Properties predicted by machine learning for known or invented materials (not simulated directly).

ML-r2SCAN run on largely disordered BeMo deposited on a-ZrO2 (remark: a learned potential made the glass; this method failed a lab check) finished: EWF = 3.9 eV
ML-r2SCAN run on Re3Fe deposited on a-ZrO2, interfacial oxygen 4.5 nm⁻² (remark: a learned potential made the glass; this method failed a lab check) finished: EWF = 4.5 eV
ML-r2SCAN run on crystalline PtRu on amorphous HfSiO4 (remark: a learned potential made the glass; this method failed a lab check) finished: EWF = 5.3 eV
ML-r2SCAN run on TiNi3 deposited on a-HfO2 (remark: a learned potential made the glass; this method failed a lab check) finished: EWF = 4.1 eV
ML-r2SCAN run on Pt3Os deposited on a-Al2O3, interfacial oxygen 7 nm⁻² (remark: a learned potential made the glass; this method failed a lab check) finished: EWF = 6.5 eV
ML-r2SCAN run on crystalline Ru3Ni on amorphous HfO2 (remark: a learned potential made the glass; this method failed a lab check) finished: EWF = 4.6 eV
ML-r2SCAN run on Hf3Ca on amorphous SiO2 (remark: a learned potential made the glass; this method failed a lab check) finished: EWF = 3.0 eV
ML-r2SCAN run on Nb3Mo deposited on a-HfSiO4 (remark: a learned potential made the glass; this method failed a lab check) finished: EWF = 4.1 eV
ML-r2SCAN run on crystalline Ni3Mg deposited on a-ZrO2 (remark: a learned potential made the glass; this method failed a lab check) finished: EWF = 4.0 eV
ML-r2SCAN run on Zr3Ca deposited on a-HfSiO4 (remark: a learned potential made the glass; this method failed a lab check) finished: EWF = 3.7 eV
ML-r2SCAN run on Os3Sr deposited on a-ZrO2, interfacial oxygen 7 nm⁻² (remark: a learned potential made the glass; this method failed a lab check) finished: EWF = 3.7 eV
ML-r2SCAN run on Au3Ni deposited on a-ZrO2 (remark: a learned potential made the glass; this method failed a lab check) finished: EWF = 4.7 eV
ML-r2SCAN run on crystalline Mo3AlN4 deposited on a-ZrO2 (remark: a learned potential made the glass; this method failed a lab check) finished: EWF = 3.7 eV
ML-r2SCAN run on crystalline Re3Ti deposited on a-ZrO2 (remark: a learned potential made the glass; this method failed a lab check) finished: EWF = 4.0 eV
ML-r2SCAN run on RhW deposited on a-ZrO2 (remark: a learned potential made the glass; this method failed a lab check) finished: EWF = 4.3 eV
ML-r2SCAN run on AlTc deposited on a-ZrO2 (remark: a learned potential made the glass; this method failed a lab check) finished: EWF = 3.9 eV
ML-r2SCAN run on crystalline Ag3Ti deposited on a-Al2O3 (remark: a learned potential made the glass; this method failed a lab check) finished: EWF = 4.1 eV
ML-r2SCAN run on crystalline Nb3YN4 on amorphous Al2O3 (remark: a learned potential made the glass; this method failed a lab check) finished: EWF = 3.7 eV
ML-r2SCAN run on PbSn deposited on a-Al2O3 (remark: a learned potential made the glass; this method failed a lab check) finished: EWF = 4.2 eV
ML-r2SCAN run on crystalline CrW deposited on a-HfO2, interfacial oxygen 4.5 nm⁻² (remark: a learned potential made the glass; this method failed a lab check) finished: EWF = 4.2 eV
ML-r2SCAN run on largely disordered Ru3Pb deposited on a-ZrO2, interfacial oxygen 7 nm⁻² (remark: a learned potential made the glass; this method failed a lab check) finished: EWF = 5.2 eV
ML-r2SCAN run on Pt3Ga on amorphous HfO2 (remark: a learned potential made the glass; this method failed a lab check) finished: EWF = 4.8 eV
ML-r2SCAN run on largely disordered Al3Ti deposited on a-HfSiO4 (remark: a learned potential made the glass; this method failed a lab check) finished: EWF = 3.9 eV
ML-r2SCAN run on Ti3Cd on amorphous ZrO2 with 2 O/nm² between them (remark: a learned potential made the glass; this method failed a lab check) finished: EWF = 3.6 eV
ML-r2SCAN run on Ni3Ir deposited on a-ZrO2, interfacial oxygen 4.5 nm⁻² (remark: a learned potential made the glass; this method failed a lab check) finished: EWF = 5.1 eV
ML-r2SCAN run on Ta3La on amorphous HfO2 with 4.5 O/nm² between them (remark: a learned potential made the glass; this method failed a lab check) finished: EWF = 3.4 eV
ML-r2SCAN run on CrY deposited on a-ZrO2 (remark: a learned potential made the glass; this method failed a lab check) finished: EWF = 3.6 eV
ML-r2SCAN run on BeGa deposited on a-Al2O3, interfacial oxygen 2 nm⁻² (remark: a learned potential made the glass; this method failed a lab check) finished: EWF = 3.9 eV
ML-r2SCAN run on IrSi3 on amorphous SiO2 (remark: a learned potential made the glass; this method failed a lab check) finished: EWF = 4.3 eV
ML-r2SCAN run on crystalline W3Os deposited on a-ZrO2 (remark: a learned potential made the glass; this method failed a lab check) finished: EWF = 4.2 eV
ML-r2SCAN run on Cu3Y deposited on a-SiO2 (remark: a learned potential made the glass; this method failed a lab check) finished: EWF = 3.4 eV
ML-r2SCAN run on Lu3Au deposited on a-HfO2 (remark: a learned potential made the glass; this method failed a lab check) finished: EWF = 3.3 eV